Machine-learning estimates, not calculations

Crystal, Space group, Case, Theory, Remark, Result
monoclinic ZrO2, P21/c, interstitial Li beside La on the Zr site, surrogate HSE06, -, binding energy of the neutral pair 4.67 eV
alpha-Al2O3, R-3c, interstitial sodium next to an oxygen interstitial, ML-estimated HSE06, shallow levels aren't counted, E_C − ε(+2/+1) 7.36 eV
2H-WS2, P63/mmc, Ag on W's site next to Y on W's site, estimated HSE06, -, charge-conserving binding energy for Ag_W(-1) + Y_W(-1) → Ag_W–Y_W(-2) 0.4 eV
β-Ga2O3, -, interstitial Co beside substitutional Hf on the Ga sublattice, ML-HSE06, -, charge-conserving binding energy for Hf_Ga(+1) + Co_i(+1) → Hf_Ga–Co_i(+2) -0.49 eV
rock-salt MgO, -, vacancy-assisted Ag on Mg sites (with V_Mg) with charge -2, ML-estimated r2SCAN, -, migration energy 2.11 eV
wurtzite ZnO, P63mc, C substituting for O immediately neighbouring one Na atom in place of a host Zn atom, estimated HSE06, shallow levels aren't counted, transition level above valence band (+4/+3) 0.77 eV
silicon, -, F occupying one Si site directly beside Ge substituting for Si, ML-estimated HSE06, shallow levels aren't counted, position of the +3/+2 level above the VBM 0.05 eV
monoclinic HfO2, -, B_Hf substitutional defect adjacent to one Al atom in place of a host Hf atom, ML-HSE06, -, binding energy (positive if they attract) (Al_Hf(-1) + B_Hf(-2) → Al_Hf–B_Hf(-3)) -0.01 eV
β-Si3N4, P63/m, Ga on Si's site next to Ga on Si's site, ML-HSE06, shallow levels aren't counted, ε(0/-1) referenced to the valence band edge 0.68 eV
4H-SiC, -, complex of iodine on the silicon site and magnesium in place of one silicon atom, surrogate HSE06, -, energy released by the reaction I_Si(+2) + Mg_Si(-2) → I_Si–Mg_Si(0) 1.93 eV
zinc-blende GaP, -, Si on P's site next to interstitial Li, surrogate HSE06, -, binding energy of the neutral pair 2.74 eV
anatase TiO2, -, Mo interstitial [+6], ML-predicted r2SCAN, -, long-range migration barrier 2.31 eV
h-BN, P63/mmc, B vacancy as a nearest neighbour of an extra Mn atom between lattice sites, ML-predicted HSE06, shallow levels aren't counted, transition level below conduction band (0/-1) 2.48 eV
diamond (C), -, As at a C site paired with Zr substituting for C, ML-HSE06, shallow levels aren't counted, thermodynamic charge transition level (+1/0) from the valence band 4.4 eV
"crystalline InGaZnO4, with Ga and Zn ordered in rows", -, O_In-Sn_Ga pair, ML-estimated HSE06, -, binding energy of the neutral pair 1.29 eV
bixbyite In2O3, Ia-3, substitutional Na on the In site immediately neighbouring the Ca-on-In substitution, estimated HSE06, -, "energy lowering upon pairing, Ca_In(-1) + Na_In(-2) → Ca_In–Na_In(-3) -0.83 eV"